compound	method	remark	p-type SBH [eV]
NbAu2–InAs(001) interface	ML-r2SCAN with HSE06 band edges	this method failed a lab check	0.6
Zr3In–CdSe(0001) interface	ML-r2SCAN with HSE06 band edges	this method failed a lab check	1.9
NbAu2–4H-SiC(000-1) interface	ML-r2SCAN with HSE06 band edges	this method failed a lab check	1.8
Sc3CoC4–Si(111) interface, with In segregated at the interface	ML-r2SCAN with HSE06 band edges	this method failed a lab check	0.6
ScRh3 on O-terminated diamond(110)	ML-r2SCAN with HSE06 band edges	this method failed a lab check	1.8
NbB–Ga2AsSb(001) interface	ML-r2SCAN with HSE06 band edges	this method failed a lab check	0.2
EuSi2 on Si(110), with segregated Pd	ML-r2SCAN with HSE06 band edges	this method failed a lab check	0.4
Au3Cu–Ge(110) interface	ML-r2SCAN with HSE06 band edges	this method failed a lab check	0.0
YNi3 on 6H-SiC(000-1)	ML-r2SCAN with HSE06 band edges	this method failed a lab check	1.7
PdBi2–Si(001) interface	ML-r2SCAN with HSE06 band edges	this method failed a lab check	0.5
YNi3–AlGaN2(10-10) interface	ML-r2SCAN with HSE06 band edges	this method failed a lab check	2.2
TiB2–InAs(110) interface	ML-r2SCAN with HSE06 band edges	this method failed a lab check	0.8
TaNi2–SiGe(110) interface	ML-r2SCAN with HSE06 band edges	this method failed a lab check	0.4
IrSn2–GaN(10-10) interface	ML-r2SCAN with HSE06 band edges	this method failed a lab check	1.9
WNi4–AlSb(001) interface	ML-r2SCAN with HSE06 band edges	this method failed a lab check	0.5
VPt–6H-SiC(000-1) interface	ML-r2SCAN with HSE06 band edges	this method failed a lab check	2.0